Machine-learning estimates for known or invented materials (not calculations):

Ti4P3 on β-Ga2O3(001) by ML-r2SCAN with HSE06 band edges (remark: this method failed a lab check) => electron barrier -0.04 eV
TiPt$_8$/ZnTe(110) Schottky contact by ML-r2SCAN with HSE06 band edges (remark: this method failed a lab check) => electron barrier 1.13 eV
TiB$_2$/Ge(110) Schottky contact by ML-r2SCAN with HSE06 band edges (remark: this method failed a lab check) => electron barrier 0.48 eV
Eu/AlGaN$_2$(10$\bar{1}$0) Schottky contact by ML-r2SCAN with HSE06 band edges (remark: this method failed a lab check) => electron barrier 1.81 eV
MgCu2 on BeTe(110) by ML-r2SCAN with HSE06 band edges (remark: this method failed a lab check) => electron barrier 1.56 eV
MgAg on ZnSe(001) by ML-r2SCAN with HSE06 band edges (remark: this method failed a lab check) => electron barrier 0.59 eV
PdCu$_3$/AlN(000$\bar{1}$) Schottky contact by ML-r2SCAN with HSE06 band edges (remark: this method failed a lab check) => electron barrier 3.76 eV
La2Ni3 on O-terminated diamond(001) by ML-r2SCAN with HSE06 band edges (remark: this method failed a lab check) => electron barrier 3.86 eV
PtTe/ZnO(10$\bar{1}$0) Schottky contact by ML-r2SCAN with HSE06 band edges (remark: this method failed a lab check) => electron barrier 0.58 eV
W/3C-SiC(001) Schottky contact by ML-r2SCAN with HSE06 band edges (remark: this method failed a lab check) => electron barrier 0.53 eV
ScCu$_2$Ga/β-Ga$_2$O$_3$($\bar{2}$01) Schottky contact by ML-r2SCAN with HSE06 band edges (remark: this method failed a lab check) => electron barrier -0.26 eV
YPt3 on SiGe(110) by ML-r2SCAN with HSE06 band edges (remark: this method failed a lab check) => electron barrier 0.78 eV